Calculated results with some random noise added

According to approximate HSE06, the Si_In–V_P pair in zinc-blende InP (remark: at or just beyond a band edge in HSE06) has an acceptor level (0/1-) below Ec of -0.03 eV.

At the approximate HSE06 level, the B_C–S_C pair in 4H-SiC shows a donor level (1+/0) above Ev of 2.67 eV.